Calculated results with some random noise added

| compound | symmetry | case | theory | remark | result |
|---|---|---|---|---|---|
| baddeleyite (ZrO2) | - | H at an interstitial site adjacent to the C-on-O substitution | approximate HSE06 | C_O–H_i(+5) may not be converged; the host may rearrange around C_O(+4) | binding energy for C_O(+4) + H_i(+1) → C_O–H_i(+5) 0.38 eV |
| HfO2 | Pca21 | V_Hf vacancy next to an O vacancy | approximate HSE06 | the host may rearrange around v_Hf–v_O(+1); the host may rearrange around v_Hf(-1); v_Hf can rearrange into a lower defect | defect-pair binding energy for v_Hf(-1) + v_O(+2) → v_Hf–v_O(+1) 1.88 eV |